Estimates, from a fitted model

ML-estimated volume per atom [Å³ per atom]
H$_{7}$RuC$_{8}$S$_{2}$Cl, 12.6
Rb$_{2}$SiSe$_{3}$, 33
Li$_{9}$H$_{6}$O$_{3}$Te, 10.1
AsBi$_{3}$O$_{7}$, 15.2
Nd$_{3}$ZrSb$_{5}$, 27
ZnCr$_{0.1}$Rh$_{1.9}$O$_{4}$, 11.0
Hf$_{3}$Sb, 22
MnNbNdO$_{6}$, 12.5
OsSi4P4, 16.6
RbC$_{2}$S$_{2}$ClO$_{4}$F$_{6}$, 16.6
ErTlPd2, 19.0
SrY$_{2}$H$_{2}$, 23
Rb3Ta3Ge2O13, 14.8
Ga$_{0.9}$Sn$_{0.1}$P, 21
TeH$_{2}$PbCO$_{3}$F, 13.9
H$_{21}$C$_{6}$I$_{3}$O$_{4}$, 11.4
NdGaWO$_{6}$, 12.5
CaZn$_{3}$Pt$_{4}$O$_{12}$, 10.7
SrNiH$_{3}$P$_{2}$BO$_{10}$, 10.0
CS$_{4}$I$_{2}$ (Pna2$_{1}$), 28
EuRh$_{6}$Zr$_{3}$, 17.0
CdTcO$_{3}$ (Pnma), 11.6
Cs3EuGe3H2O10 (Pnma), 17.5
KNd(SeO$_{4}$)$_{2}$, 14.6